Machine-learning estimates for materials that may not exist:

- rhombohedral Au2PtRhZn6 (space group R-3m, rhombohedral): ML-r²SCAN lowest of the three principal unscreened plasma energies 5.03 eV
- tetragonal Al2CuSn2Pd12Au2 (space group P4mm, tetragonal): ML-r²SCAN lowest of the three principal unscreened plasma energies 3.89 eV
- Mn3Co6Te2Rh9 (space group P4/mmm): ML-r²SCAN lowest of the three principal unscreened plasma energies 3.01 eV
- tetragonal LaMn5Ir4 (space group P4/mmm, tetragonal): ML-r²SCAN lowest of the three principal unscreened plasma energies 1.85 eV
- Ti3GaIn (space group P21/m): ML-r²SCAN lowest of the three principal unscreened plasma energies 1.45 eV
- trigonal CaMn2Al10 (space group P-31m, trigonal): ML-r²SCAN lowest of the three principal unscreened plasma energies 2.66 eV
- orthorhombic Li4Cu5Te5AuSe2 (space group Pmmm, orthorhombic): ML-r²SCAN lowest of the three principal unscreened plasma energies 1.33 eV
- orthorhombic MgCr3Ge2 (space group Pnma, orthorhombic): ML-r²SCAN lowest of the three principal unscreened plasma energies 1.34 eV
- orthorhombic Pd6AuGa2 (space group Fmmm, orthorhombic): ML-r²SCAN lowest of the three principal unscreened plasma energies 5.78 eV
- ScFe2SnGa2 (space group Pmmn): ML-r²SCAN lowest of the three principal unscreened plasma energies 2.12 eV
- SrPt3ZnH (space group P6/mmm): ML-r²SCAN lowest of the three principal unscreened plasma energies 3.84 eV
- CaMn3BeSi5 (space group P1): ML-r²SCAN lowest of the three principal unscreened plasma energies 1.26 eV
- monoclinic Sr3Ir2Ga4 (space group C2/m, monoclinic): ML-r²SCAN lowest of the three principal unscreened plasma energies 1.81 eV
- tetragonal La4MgCu2Ni2Te2Pd13 (space group P4mm, tetragonal): ML-r²SCAN lowest of the three principal unscreened plasma energies 1.82 eV
- orthorhombic PuNiAs2 (space group Cmcm, orthorhombic): ML-r²SCAN lowest of the three principal unscreened plasma energies 1.67 eV
- orthorhombic YMg6Cu6 (space group Immm, orthorhombic): ML-r²SCAN lowest of the three principal unscreened plasma energies 4.44 eV
- Zr2Ti2VC3 (space group P63/mmc): ML-r²SCAN lowest of the three principal unscreened plasma energies 2.12 eV
- tetragonal Mn4Nb6GaW8 (space group P4/mmm, tetragonal): ML-r²SCAN lowest of the three principal unscreened plasma energies 2.44 eV
- cubic Ti24V2H3Br (space group I-43d, cubic): ML-r²SCAN lowest of the three principal unscreened plasma energies 1.28 eV
- monoclinic Ti4RhNi (space group C2/m, monoclinic): ML-r²SCAN lowest of the three principal unscreened plasma energies 3.40 eV
- orthorhombic Rb6Hf3Ta4Nb5Te30 (space group Pmma, orthorhombic): ML-r2SCAN+rVV10 lowest of the three principal unscreened plasma energies 0.14 eV
- tetragonal In2Au8IBr (space group P4mm, tetragonal): ML-r²SCAN lowest of the three principal unscreened plasma energies 2.30 eV
- monoclinic Y4Ni2Ge4Te (space group C2/m, monoclinic): ML-r²SCAN lowest of the three principal unscreened plasma energies 1.94 eV
- MgNGa14 (space group P4/mmm): ML-r²SCAN lowest of the three principal unscreened plasma energies 6.52 eV